# A fitted model's guesses for known or invented materials (not simulated directly)

ML-r2SCAN+rVV10 run on glassy Al-Y-Zr-O-N (cation ratio Al:Y:Zr = 50:37:13, N/(N+O) = 0.25) (remark: a learned potential made the glass) finished: density = 4.30 g/cm³
ML-r2SCAN+rVV10 run on glassy Ge–Si–Te–S (20 at.% Ge, 18 at.% Si, 45 at.% Te and 17 at.% S) (remark: a learned potential made the glass) finished: density = 4.24 g/cm³
ML-r2SCAN+rVV10 run on glassy HfBaPOx (Hf:Ba:P = 41:36:23) (remark: a learned potential made the glass) finished: density = 6.05 g/cm³
ML-r2SCAN+rVV10 run on amorphous Al81Sr11Ti8 oxide (remark: a learned potential made the glass) finished: density = 3.36 g/cm³